Estimates, from a fitted model

ML-estimated static dielectric constant:
Cd$_{0.8}$Sr$_{0.2}$MnO$_{3}$: 26.5
AsLiMgO$_{4}$: 7.6
K3HoGe2O7: 8.7
Rb6La4SeO8: 14.2
SrZr(GeSe3)3: 14.5
CdTi$_{0.58}$Zr$_{0.42}$O$_{3}$: 45.7
Ba$_{4}$CaNb$_{4}$O$_{15}$ (space group P$\bar{3}$m1, trigonal): 47.7
InH3Se3O6: 8.3